Estimates, from a fitted model

Columns: ML-estimated volume per atom [Å³]; ML-estimated highest optical mode frequency [cm-1]; ML-estimated bulk modulus K [GPa]; ML-estimated enthalpy of formation [eV/at.]; ML-estimated room-temperature thermal conductivity [W/(m K)]
RbGd3H10 | 12.69, 1500, 44.8, -0.56, 2.83
Te2Br0.9Ti0.1 | 33.4, 230, 20.1, -0.30, 0.69
B13Au41 | 14.78, 470, 148, 0.17, 29.0
CsBa3P3O11 | 17.37, 1100, 47.6, -3.09, 1.46
Y0.85Tb0.15B5.7 [Pm-3m] | 9.92, 1300, 165, -0.45, 38.3
intermetallic Lu3Ir | 24.3, 170, 79, -0.65, 4.03
Ti2B4C2BrO17 | 13.79, 1800, 35.3, -2.11, 3.92
S16AgAuF6 | 21.4, 650, 14.4, -0.54, 1.51
CrTbSn2Se6 | 24.5, 250, 46.5, -0.93, 0.89
Y0.85Ce0.15B2Ru3 | 13.14, 620, 221, -0.48, 18.9
Er4As6H3C3O18 [I213] | 14.12, 2000, 51, -1.95, 1.56
Sr4V3PO14 | 14.14, 1100, 71, -3.01, 1.85
Be2Ca3N6O20Si2Ti | 12.01, 1500, 52, -1.82, 1.99
Cs2BiVTeO8 [No. 73] | 18.22, 880, 47.0, -1.84, 0.91
Sr6PH11AuBr3F2 | 16.91, 1800, 33.9, -1.31, 1.01
P2H10Se2O13 [No. 15] | 10.14, 3000, 25.1, -1.33, 1.23
Ce2GeO4S | 15.98, 680, 109, -3.02, 2.65
Na3Bi2P3S12 | 23.8, 550, 24.3, -0.62, 0.82
HoH12N3O15 | 9.67, 3500, 21.4, -0.90, 1.22
CdInS2Br | 24.3, 330, 39.6, -0.86, 1.15
Sr3SiI2 | 37.7, 220, 24.6, -1.30, 0.83
BaLa2NiO5 | 15.13, 730, 110, -2.99, 2.20
Na4CuSO6 | 12.62, 1100, 47.9, -1.83, 2.61
BaNaNb3Bi2O12 | 13.63, 880, 93, -2.50, 1.04